* Eu4Ga5PdPb2 (space group Cmcm, orthorhombic): ML-r2SCAN elastic shear modulus 31.4 GPa